Estimates for ideal, clean interfaces

formula; functional; remark; ideal work of separation (W_sep) [J/m^2]
hexagonal Ho(101̄1) on a cubic CsAu(110) substrate; surrogate r²SCAN+rVV10; this method failed a lab check: work of separation; 1.19